Approximate values: calculated results with some random noise added.

For reference, the approximate HSE06 + SOC valence-band edge of AlP0.9375Sb0.0625 above that of GaP for the AlSb0.0625P0.9375/GaP heterojunction, coherently strained to (001)-oriented GaP is about -0.2 eV.
The predicted valence-band edge of AlAs0.125Sb0.875 above that of In0.8125Ga0.1875As for AlAs0.125Sb0.875/In0.8125Ga0.1875As on InAs(001), using approximate HSE06 + SOC, is -0.02 eV.
In this work, the valence-band edge of In0.375Al0.625Sb above that of In0.5625Ga0.4375Sb for In0.375Al0.625Sb/In0.5625Ga0.4375Sb on InP0.25Sb0.75(001) at the approximate HSE06 + SOC level is about -0.3 eV.
Going by approximate HSE06 + SOC, the valence-band edge of GaAs above that of AlAs for the GaAs/AlAs heterojunction, coherently strained to (001)-oriented AlP0.6875Sb0.3125 should be about 0.43 eV.
Within the approximate dielectric-dependent hybrid + SOC approximation, the valence-band edge of PbZrO3 above that of BaSn0.5Ge0.5O3 for the PbZrO3/BaGe0.5Sn0.5O3 heterojunction, coherently strained to (001)-oriented BaSn0.5Ge0.5O3 takes the value 1.1 eV.
The table lists the approximate HSE06 + SOC valence-band edge of Si0.09375Ge0.90625 above that of MgS for the Ge0.90625Si0.09375/MgS heterojunction, coherently strained to (110)-oriented Ge as 3.2 eV.
Approximate HSE06 + SOC | the GaSb0.5As0.5/Al0.625In0.375Sb heterojunction, coherently strained to (001)-oriented InAs | valence-band edge of GaAs0.5Sb0.5 above that of In0.375Al0.625Sb | 0.3 eV
The short answer is that the approximate HSE06 + SOC valence-band edge of Si0.59375Ge0.34375Sn0.0625 above that of Ge for the Si0.59375Ge0.34375Sn0.0625/Ge heterojunction, coherently strained to (110)-oriented Ge is -0.42 eV.
Approximate HSE06 + SOC predicts the valence-band edge of Zn0.625Cd0.375S0.9375Te0.0625 above that of MgS for the Zn0.625Cd0.375S0.9375Te0.0625/MgS heterojunction, coherently strained to (001)-oriented MgS to be about 1.08 eV.
Next is the Cd0.75Mg0.25Se0.6875Te0.3125/GaSb heterojunction, coherently strained to (110)-oriented GaSb, where approximate HSE06 + SOC puts the valence-band edge of Cd0.75Mg0.25Se0.6875Te0.3125 above that of GaSb at -1.4 eV.
For SrZrO3/KTa0.5Nb0.5O3 on KTa0.5Nb0.5O3(001), the valence-band edge of SrZrO3 above that of KTa0.5Nb0.5O3 at the approximate dielectric-dependent hybrid + SOC level of theory is about -0.3 eV.
The approximate HSE06 + SOC result for the valence-band edge of In0.3125Al0.625Ga0.0625As above that of GaAs0.1875Sb0.8125 of the In0.3125Al0.625Ga0.0625As/GaSb0.8125As0.1875 heterojunction, coherently strained to (110)-oriented InP is -1.01 eV.
